formula  symmetry  case  functional  remark  result
La2Mg4Zn11Sn3  P63/mmc, hexagonal  -  ML-PBEsol + SOC  -  resistivity at 300 K 38.7 μΩ cm
Ca3ZrPd4  P4/mmm, tetragonal  -  ML-r2SCAN meta-GGA  -  shear modulus 27.3 GPa
Ga8SbP7  F-43m  (110) surface  an ML model of the study of adsorption in HSE06+D4 (starting from r2SCAN's structures)  -  adsorption energy of S by HSE06+D4 -0.35 eV
Au(001)/S-terminated Ti2SC(0001)  -  -  ML-r2SCAN+rVV10  this method failed a lab check  work of separation 1.44 J/m²
TiRh3 on 6H-SiC(0001)  -  -  ML-r2SCAN meta-GGA  -  interface energy 0.77 J/m²
Li3YPt2  P-3m1, trigonal  -  ML-r2SCAN meta-GGA  -  bulk modulus 70 GPa
a-Sr0.95Bi0.05O1.025  -  -  ML-r2SCAN+rVV10  a learned potential made the glass  Young's modulus 50.6 GPa
CaPt2SnSeS3  P1, triclinic  vacancy on the sulfur sublattice (V_S), in the growth limit that most favours this defect  ML-r2SCAN+rVV10 with HSE06 band edges  further charges may be stable  formation energy with Fermi level in mid gap 1.53 eV